Machine-learning estimates, not calculations

Formula, Space group, Case, Functional, Remark, Result
h-BN, -, Sr on B's site next to a vacancy of B, ML-HSE06, shallow levels aren't counted, location of ε(-2/-3) above the valence band edge 4.83 eV
HfO2, Pca21, interstitial C and a single B atom replacing Hf on neighbouring sites, ML-HSE06, shallow levels aren't counted, -1/-3 transition level relative to the CBM (downward) 1.85 eV